| formula | symmetry | system | theory | remark | result |
|---|---|---|---|---|---|
| intermetallic Ca9La6Zn5Cu15 | R-3m | - | ML-r2SCAN | - | plasma energy ħω_p 2.43 eV |
| Ru2ZnP | Cmcm | - | ML-r2SCAN | - | plasma energy ħω_p 4.44 eV |
| non-crystalline Si79C14N7 (ρ = 2.483 g/cm³) | - | - | ML-r²SCAN+rVV10 | a learned potential made the glass | Young's modulus of elasticity 146 GPa |
| stannite Ag2CdSnS4 | - | Nd at the Cd position (Nd_Cd) | ML-r²SCAN+rVV10 with HSE06 band edges | further charges may be stable; 4f levels left out | (+/0) donor level above the valence band 1.28 eV |
| Cu2CdGeSe3S | Cm | Co at the Cd position (Co_Cd) | ML-HSE06 | further charges may be stable | (+/0) donor level above the valence band 0.01 eV |
| Sn (100) bonded to Ta3N5 (110) | - | - | ML-r²SCAN+rVV10 | this method failed a lab check | separation work 0.80 J/m^2 |
| amorphous Ho0.8P0.2S1.7 on a Si substrate | - | - | ML-r²SCAN with hybrid band edges | a learned potential made the glass; this method failed a lab check; 4f levels left out | conduction-band offset ΔEc (insulator relative to the semiconductor) 1.24 eV |
| non-crystalline (Ga2O3)0.79(Al2O3)0.17(B2O3)0.04 | - | - | ML-r2SCAN | a learned potential made the glass | low-frequency dielectric constant 10.5 |
| CdS0.625Se0.375/In0.5Al0.3125Ga0.1875As on InAs(110) | - | - | ML-HSE06 + spin-orbit coupling | this method failed a lab check | conduction-band edge of the second layer above that of the first layer 0.01 eV |
| RhGeSb | P21/c | - | ML-r2SCAN | - | heat of formation -0.39 eV/atom |
| intermetallic WPd3 | R-3m | - | ML-r2SCAN | - | estimated Eg 0.00 eV |
| Cu2SiS3 (010) covered by Cr3C (010) | - | - | ML-r²SCAN+rVV10 with HSE06 band edges | this method failed a lab check | electron Schottky barrier 1.27 eV |